All values below are estimates from a machine-learned model of what the named method would give, not calculations or measurements. Some random noise has been added.

At the ML-estimated DFT (r2SCAN) level, the segregation energy (minimum dopant energy over interface sites minus its energy within the semiconductor) for interstitial palladium placed at the TiSi (FeB type)-on-Ge(111) interface (remark: an idealized interface) is about -1.8 eV.
ML-estimated DFT (r2SCAN) | HfGe on Si(100) with vanadium at an interstitial site at the interface (remark: an idealized interface) | segregation energy (negative when the best interface site is more stable than a site inside the semiconductor) | about -1.46 eV
If you need the segregation energy per dopant atom for the MoN/Si(110) interface with one nitrogen atom in an interstitial position (remark: an idealized interface), ML-estimated DFT (r2SCAN) gives about -2.2 eV.
Here the segregation energy per atom (most stable interface position minus a position inside the semiconductor) for sulfur at an interstitial site at the interface of Si(111) with an overlayer of TiB$_{2}$ (remark: an idealized interface) is given by ML-estimated DFT (r2SCAN) as about -2.1 eV.
The short answer is that the ML-estimated DFT (r2SCAN) segregation energy (negative when the best interface site is more stable than a site inside the semiconductor) for an interface between Ta$_{2}$Si (CuAl2 type) and Si(100) containing substitutional bismuth on the Si site (remark: an idealized interface) is -0.8 eV.
Checked the ML-estimated DFT (r2SCAN) segregation energy (dopant energy at the best interface site minus that inside the semiconductor) for the silicon-on-Ge substitution located at the Ge(100)/Lu$_{5}$Si$_{3}$ boundary (remark: an idealized interface) and got about -0.2 eV.
Note that the ML-estimated DFT (r2SCAN) segregation energy (dopant energy at the best interface site minus that inside the semiconductor) for a single gold interstitial located at the SiGe(100)/HfC boundary (remark: an idealized interface) is -3.3 eV.
If you need the solute segregation energy (energy with the dopant at its preferred interface site less that with it in the semiconductor) for a single beryllium atom replacing Si at the interface of Os on SiGe(100) (remark: an idealized interface), ML-estimated DFT (r2SCAN) gives -1.1 eV.
Evaluating the best-site segregation energy for an interstitial chromium atom at the interface that Si(100) forms with Sc$_{3}$Si$_{5}$ (remark: an idealized interface) with ML-estimated DFT (r2SCAN) gives -1.9 eV.
Using ML-estimated DFT (r2SCAN), we find that the segregation energy (negative when the best interface site is more stable than a site inside the semiconductor) for the In_Si substitutional defect at the Ni$_{2}$Si/SiGe(100) interface (remark: an idealized interface) is -0.8 eV.
